Machine-learning estimates for possibly hypothetical materials (not calculations)

Calculations on ThMo2O8 (P-3m1, No. 164) with ML-HSE06 yield an ε_inf of 3.29.
Calculations on Sc16VGe15O56 (R-3m, No. 166) with ML-HSE06 yield a predicted energy band gap of 3.30 eV.
Calculations on amorphous Si0.55Al0.3P0.15O1.925 with ML-r²SCAN with HSE06's shift (remark: a learned potential made the glass; this method failed a lab check) yield a predicted band gap energy by the Tauc method of 6.97 eV.
Calculations on KPb2CaHf3TaO12 (P1, No. 1) (temperature: 300) with ML-r²SCAN yield an isotope-pure κph at T = 300 K, averaged over directions (BTE, r2SCAN) of 1.38 W m-1 K-1.
With ML-r²SCAN+rVV10, we obtain for Mg2Cd8Te5S5 (Ccce) a modulus of rigidity (G) of 13.7 GPa.
Calculations on amorphous Ga13Ge36S14Se37 with ML-r²SCAN+D3 (remark: a learned potential made the glass) yield a form. energy of -0.26 eV per atom.
With ML-r²SCAN+rVV10 with HSE06 band edges, we obtain for the ML SnS/RhTe2 interface (remark: this method failed a lab check) a Schottky barrier Φn of 1.53 eV.
Calculations on Ca4Sc4CuSi3Rh5 (C2/m) with ML-r²SCAN yield a B0 of 82 GPa.
Calculations on the neutral Te vacancy (VTe) in AgTi2NbTe6 (C2/m, No. 12) (Te-rich chemical potentials) with ML-r²SCAN+rVV10 yield an E_form of 2.06 eV.
With ML-r²SCAN, we obtain for Y8TcSi7O28 (Cm, No. 8) an electron effective mass of 22.9 mₑ.
With ML-r²SCAN, we obtain for ScCo2B2C (I4/mmm, No. 139) a modulus of rigidity (G) of 80 GPa.
With ML-r²SCAN, we obtain for SrZn3S4 (I4_1md, No. 109) (remark: without LO-TO splitting) a top zone-centre optical mode of 367 cm^-1.
With ML-r²SCAN+U, we obtain for Cu3Nb7O19 (C2) a predicted energy band gap of 1.33 eV.
Calculations on SrAuIr (P-6m2, No. 187) with ML-r²SCAN yield an intraband plasma frequency of 3.82 eV.
Calculations on the (10-11) surface of GdNi2 (P6/mmm) with an ML model of the study of adsorption in HSE06+D4 (starting from r²SCAN's structures) yield an E_ads of H2O (HSE06+D4) of -0.83 eV.
With ML-r²SCAN, we obtain for the neutral Mo vacancy (VMo) in Mo2GaN (P6_3/mmc, No. 194) (Mo-rich chemical potentials) an E_form of -0.03 eV.
With ML-HSE06 with spin-orbit coupling where it matters, over all directions, we obtain for InGeAsS (P6_3mc, No. 186) an electron effective mass of 0.235 mₑ.
Calculations on a Li-on-Hg substitution (LiHg) in HgCd2Se3 (Cc, No. 9) with ML-HSE06 (remark: further charges may be stable) yield an acceptor level (0/−) above Ev of 0.01 eV.
Calculations on Pb2Ta2O7 (P2/c, No. 13) (temp. 300 K) with ML-r²SCAN yield a kL (no isotope scattering) of 1.65 W m-1 K-1.
With ML-HSE06, we obtain for Ga7Zr8IrS28 (P1, No. 1) a predicted energy band gap of 1.63 eV.
With an ML model of a dielectric-dependent hybrid+SOC, we obtain for La0.5Y0.5AlO3/AgTa0.5Sb0.5O3 on LaAl0.75Sc0.25O3(001) (remark: this method failed a lab check) a valence band offset Ev(La0.5Y0.5AlO3) − Ev(AgTa0.5Sb0.5O3) of -0.63 eV.
Calculations on the interface of β-In0.25Ga1.75O3 with β-Al1.25In0.25Ga0.5O3, pseudomorphic on β-Al0.25Ga1.75O3(−201) with an ML model of a dielectric-dependent hybrid+SOC (remark: this method failed a lab check) yield a conduction band offset Ec(β-Al1.25In0.25Ga0.5O3) − Ec(β-In0.25Ga1.75O3) of 0.82 eV.
Calculations on K4U3O8(SbO4)2 (P2_1/c, No. 14) with ML-r²SCAN yield an E_f of -2.62 eV per atom.
With ML-r²SCAN, we obtain for Sn-doped Al at 900 K a ΔG_seg at grain boundaries of -0.64 eV.